These calculated values have been blurred a little, so none is exact.

For La on Hf's site next to W on Hf's site in HfZrO4 (Pc, an ordered alloy), the (-/2-) level relative to the valence band maximum expected from approximate r²SCAN is about 4.07 eV.
The value we adopt for the approximate HSE (+/-) level's depth below the conduction band minimum of an O dopant on a N site (O_N) in wurtzite AlN is about 0.36 eV.
System: a vacancy–Al defect pair (V_O–Al_Sn) in rutile SnO2 (P42/mnm); functional: approximate HSE; Eb (positive = bound) for Fermi energy at mid-gap: 1.74 eV.
Modelling a vacancy–F defect pair (V_O–F_O) in bromellite (BeO) with approximate HSE, one finds that the Eb (positive = bound) for neutral pair from neutral constituents is 1.1 eV.
Using approximate r²SCAN, we find that the formation energy of a vacancy for vacancy-assisted diffusion of substitutional Re on Ag sites in Ag (Fm-3m, fcc) (remark: The lowest form has the vacancy as far from the guest as the definition allows, so they may repel, and be kept together only by the definition) is 1.19 eV.
Note that the approximate r²SCAN Eb (positive = bound) for (Hf_Y–N_O)^{5+} formed from Hf_Y^{+} + N_O^{4+} for a N–Hf defect pair (N_O–Hf_Y) in bixbyite Y2O3 (remark: Hf_Y–N_O(+5) may not be converged) is about -1.15 eV.
With the approximate HSE06 + spin-orbit coupling functional, the conduction band lineup (Zn0.6875Mg0.3125S0.3125Se0.6875 measured from GaAs) for the GaAs/Zn0.6875Mg0.3125S0.3125Se0.6875 interface, (110) orientation, at the in-plane lattice constant of GaAs (remark: this method failed a lab check: barrier for electrons) works out to about 0.04 eV.
For substitutional N on Ge or Si sites at the Ge/Si0.25Ge0.75(001) interface (1.59 x 10^14 cm^-2) (remark: another sort of site lies lower; the alloy is an ordered stand-in), approximate r²SCAN gives the E(impurity at interface) − E(impurity in bulk Ge) as -0.1 eV.
The Eb (positive = bound) for neutral pair from neutral constituents for an O–H defect pair (O_i–H_i) in cubic In2O3, according to approximate HSE, is 0.95 eV.
If you need the metastable (2+/+) level's depth below the conduction band minimum for Ti on Si's site next to a vacancy of N in β-Si3N4 (P63/m), approximate HSE gives 5.2 eV.
Within approximate HSE, the three-dimensional migration energy for La hopping between interstitial positions in BN (F-43m, zinc-blende, 3+ charge state) (remark: In r2SCAN a form with the displaced host atom further from the guest, or the host further rearranged, lies up to 1.0 eV below the lowest compact form) comes to about 4.06 eV.
With exchange and correlation described by approximate r²SCAN, the (0/-) level relative to the valence band maximum for a Sn dopant on a Si site (Sn_Si) in α-quartz SiO2 (P3221) is about 5.7 eV.
According to approximate HSE, the (0/-) level's depth below the conduction band minimum for a Hf–Ga defect pair (Hf_Si–Ga_Si) in quartz (SiO2) (P3221) (remark: Ga_Si–Hf_Si(0) has rearranged away from the named sites; Ga_Si–Hf_Si(-1) is lower with its parts further apart) equals 5.60 eV.
We report the approximate r²SCAN upper-bound migration energy Em parallel to the (1 0 0) plane for Ge hopping between interstitial positions in Si2N2O (Cmc21, orthorhombic, neutral charge state) as 3.7 eV.
Entry for the single-layer HfS2/WSi2(110) interface: approximate r2SCAN+rVV10 unrelaxed separation energy per unit area = 0.78 J/m².
Approximate HSE | a vacancy on the Zn sublattice (V_Zn) in zincblende ZnS (F-43m) | metastable (-/2-) level relative to the valence band maximum | about 1.09 eV
